ML estimates for materials that may not exist (not calculations)

ML-r²SCAN run on Ce3AlVS7 (P63), at 300 K finished: isotope-pure lattice thermal conductivity (LTC) = 2.08 W/mK
ML-r²SCAN run on FeY₈B₆ (No. 65) finished: room-temperature resistivity = 94 uOhm cm
ML-r2SCAN+rVV10 run on RbTlBr4 (Pnna), (101) surface, from the bulk band edges finished: ionisation energy = 7.03 eV
ML-r²SCAN run on Zn₂Pd₂Sm(105) slab (No. 139) finished: E_vac − E_F = 3.68 eV
ML-HSE06 run on LiFO₄·H₂O (No. 15) finished: ε_∞ = 2.19
ML-r2SCAN with hybrid band edges run on TiₓGe₁₋ₓO₂ (x = 0.6)/GaN stack (remark: a learned potential made the glass; this method failed a lab check) finished: conduction band offset of Ti₀.₆Ge₀.₄O₂ with respect to GaN = 1.16 eV
ML-r²SCAN run on SnPu₅La₃O₁₄ (No. 150) finished: E_form = -3.39 eV per atom
ML-r2SCAN+D4 run on Sc2CoGe2 (C2/m) finished: predicted energy gap = 0.00 eV
ML-HSE06 run on Al₂Zn₃N₄ (No. 164) finished: low-frequency dielectric constant = 17.4
ML-r²SCAN run on Sr3Ir2Ge4 (C2/m), Ge and Ir on each other's sites, charge: 0 finished: ΔE for site exchange of a nearby atom pair = 1.41 eV
ML-r2SCAN, quasi-harmonic to first order run on CoO2 (Pbcn) finished: mean linear thermal expansion coefficient at 300 K from r2SCAN = 5.9 ×10⁻⁶ K⁻¹
ML-r2SCAN+rVV10 run on CsLaMgTe3 (Cmcm), (010) surface finished: ionisation energy = 3.57 eV